formula  symmetry  functional  n(589 nm)
ZnHfN2  Pnma  ML-r²SCAN shifted to the HSE06 gap  2.74
rhombohedral Ag₃Cl₆Y  #148  ML-r²SCAN shifted to the HSE06 gap+SOC  1.93
monoclinic BrH₁₀NOSn₈  #11  ML-r²SCAN+rVV10 shifted to the HSE06 gap  3.06
orthorhombic Ca₅N₅Nb  #57  ML-r²SCAN shifted to the HSE06 gap  2.49
orthorhombic ClGeO₄P  #63  ML-r²SCAN+U shifted to the HSE06 gap  1.76
monoclinic C₄H₉Li₂MoNO₉  #12  ML-r²SCAN+U+rVV10 shifted to the HSE06 gap  1.69
triclinic C₂H₁₄F₂Co₂N₂O₁₀Po₂  #2  ML-r²SCAN+U+rVV10 shifted to the HSE06 gap  1.79
triclinic LaO₆SrVY  #2  ML-r²SCAN+U shifted to the HSE06 gap  2.14
orthorhombic AsBrO₂Pb  #63  ML-r²SCAN shifted to the HSE06 gap  2.34
monoclinic InScSe₄Sr  #11  ML-r²SCAN+rVV10 shifted to the HSE06 gap  2.91
rhombohedral Ag₃As₂Rb₃  #166  ML-r²SCAN+rVV10 shifted to the HSE06 gap  3.35
trigonal Ca₅O₁₅Ta₄  #165  ML-r²SCAN shifted to the HSE06 gap  2.08
triclinic H₁₄OPb₄Si₉  #2  ML-r²SCAN+rVV10 shifted to the HSE06 gap  3.22
monoclinic ordered RaCdPb₃Se₃.₇₅S₁.₂₅  #5  ML-r²SCAN+rVV10 shifted to the HSE06 gap  3.71
orthorhombic AgAs₂InK₂  #64  ML-r²SCAN+rVV10 shifted to the HSE06 gap  3.53
triclinic Au₆Cu₆O₁₀Zn  #2  ML-r²SCAN shifted to the HSE06 gap  3.20
Cs3WF7  P4/mbm  ML-r²SCAN+U shifted to the HSE06 gap  1.58
dolomite-type B₂CaO₆Sn  -  ML-r²SCAN shifted to the HSE06 gap  1.74
BaSiO2Se  Cmcm  ML-r²SCAN shifted to the HSE06 gap  1.95
MnSn3Br8  R-3m  ML-r²SCAN+rVV10 shifted to the HSE06 gap  2.35
GaF3  Pnma  ML-r²SCAN+U shifted to the HSE06 gap  1.45
monoclinic F₈Ni₃Rb₂  #12  ML-r²SCAN+U shifted to the HSE06 gap  1.46
rhombohedral AgCa₂F₉Fe  #146  ML-r²SCAN shifted to the HSE06 gap  1.65
tetragonal ClFYb  #129  ML-r²SCAN+rVV10 shifted to the HSE06 gap  1.90
monoclinic H₃₆N₂O₁₄Se₂₆Zn  #12  ML-r²SCAN+rVV10 shifted to the HSE06 gap  2.23
rhombohedral AlFeO₈Ti₂Zn₂  #161  ML-r²SCAN+U  2.33
MnZnSe2  Pc  ML-r²SCAN+rVV10 shifted to the HSE06 gap  2.59
orthorhombic F₆NpTl₂  #63  ML-r²SCAN+U shifted to the HSE06 gap  1.74
S5H4BaN2O5  P-1  ML-r²SCAN+rVV10 shifted to the HSE06 gap  1.87
GdAlCO  P63mc  ML-r²SCAN shifted to the HSE06 gap  2.89
rhombohedral GeH₆Rb₂S₆  #148  ML-r²SCAN+rVV10 shifted to the HSE06 gap  1.99
tetragonal Fe₂H₁₂LiNaScSm  #122  ML-r²SCAN shifted to the HSE06 gap  2.31